Machine-learning estimates, not calculations

Q: What does ML-r2SCAN+rVV10 give for I-42d CdSnAs2(101) on F-43m NbRuSb(110)?
A: The interfacial work of separation is 1.81 J m-2.

Task: estimate the ML-r2SCAN+rVV10 result for orthorhombic PbZrO3 (001)/cubic CsF (100).
Answer: interfacial work of separation 1.59 J m-2

Q: What does ML-r2SCAN+rVV10 give for orthorhombic PbO (100)/orthorhombic Ca2Ga2O5 (010)?
A: The interfacial work of separation is 0.49 J m-2.

Task: estimate the ML-r2SCAN+rVV10 result for the TaN-ended Ta2N (10−11) (ε-Fe2N type)/Zn (0001) interface (remark: this method has passed no lab check, and failed one on pairs that react).
Answer: interfacial work of separation 2.01 J m-2

Q: What does ML-r2SCAN+rVV10 give for the HfO2 (111) (baddeleyite structure)/Al (111) interface (remark: this method failed a lab check: a work of adhesion's change between two substrates)?
A: The interfacial work of separation is 1.15 J m-2.

Task: estimate the ML-r2SCAN+rVV10 result for orthorhombic Cu2SnTe3 (121)/α-Al (111).
Answer: interfacial work of separation 0.88 J m-2

Q: What does ML-r2SCAN+rVV10 give for cubic FeNi3 (111)/L12 NbRh3 (111)?
A: The interfacial work of separation is 4.56 J m-2.

Q: What does ML-r2SCAN+rVV10 give for WC-type ZrTe (11-20)/tetragonal TiGa3 (001)?
A: The interfacial work of separation is 2.21 J m-2.

Task: estimate the ML-r2SCAN+rVV10 result for tetragonal Na2HgO2 (001)/cubic SiC2N4 (100).
Answer: interfacial work of separation 0.34 J m-2

Q: What does ML-r2SCAN+rVV10 give for cubic HfC (100)/fcc Co (111)?
A: The interfacial work of separation is 2.94 J m-2.

Q: What does ML-r2SCAN+rVV10 give for hexagonal AlB2 (0001)/hcp Tl (0001)?
A: The interfacial work of separation is 1.09 J m-2.

Q: What does ML-r2SCAN+rVV10 give for F-43m InAs(110) on P-4m2 CdZnTe2(100) [zincblende (110)]?
A: The interfacial work of separation is 1.02 J m-2.

Q: What does ML-r2SCAN+rVV10 give for hexagonal MoC (11-20)/cubic BaMoO3 (111)?
A: The interfacial work of separation is 3.94 J m-2.

Q: What does ML-r2SCAN+rVV10 give for orthorhombic AlGaN2 (010) [wurtzite (10-10)]/monoclinic ScTaO4 (010)?
A: The interfacial work of separation is 1.84 J m-2.

Task: estimate the ML-r2SCAN+rVV10 result for cubic TiW (110) [bcc (110)]/rhombohedral RbNdS2 (10-14) (remark: this method failed a lab check: work of separation).
Answer: interfacial work of separation 1.27 J m-2

Task: estimate the ML-r2SCAN+rVV10 result for the Mo5Si3 (101) (W5Si3 type)/Ce (111) interface (remark: this method has passed no lab check, and failed one on pairs that react).
Answer: interfacial work of separation 3.41 J m-2

Q: What does ML-r2SCAN+rVV10 give for R-3m B6O(10-11) on P4bm Ba2TiSi2O8(100)?
A: The interfacial work of separation is 1.75 J m-2.

Task: estimate the ML-r2SCAN+rVV10 result for orthorhombic K2Se3 (100)/tetragonal ZnGeP2 (110).
Answer: interfacial work of separation 0.77 J m-2

Task: estimate the ML-r2SCAN+rVV10 result for I-43d Y2C3(110) on Pnma Sr3SiO(100) (remark: this method failed a lab check: work of separation).
Answer: interfacial work of separation 1.59 J m-2

Q: What does ML-r2SCAN+rVV10 give for La(111) on InTaO4(010) (wolframite structure) (remark: this method failed a lab check: a work of adhesion's change between two substrates)?
A: The interfacial work of separation is 2.77 J m-2.

Task: estimate the ML-r2SCAN+rVV10 result for tetragonal Ti2N (111)/tetragonal CuAu (001).
Answer: interfacial work of separation 3.75 J m-2

Q: What does ML-r2SCAN+rVV10 give for cubic Si (110)/hexagonal ZnO (11-20)?
A: The interfacial work of separation is 2.28 J m-2.

Q: What does ML-r2SCAN+rVV10 give for P63/mmc TiSe(10-10) on P6/mmm AlB2(10-11)?
A: The interfacial work of separation is 1.24 J m-2.

Q: What does ML-r2SCAN+rVV10 give for R-3m Th3N4(0001) on R-3m LaCuO2(11-20)?
A: The interfacial work of separation is 1.05 J m-2.